Estimated by a model fitted to DFT

* Ir(111)/NbSi2(11−21) interface: surrogate r²SCAN+rVV10 (remark: this method has passed no lab check, and failed one on pairs that react) work of separation 5 J/m²
* Li2S(110)/InSb(110) stack: surrogate r²SCAN+rVV10 work of separation 0.3 J/m²
* Ru(0001)/AgInO2(01-12) stack: surrogate r²SCAN+rVV10 (remark: this method failed a lab check: work of separation) work of separation 1.9 J/m²
* P42/nmc ZrO2(001) on Pbcn BiVO4(010): surrogate r²SCAN+rVV10 work of separation 2.1 J/m²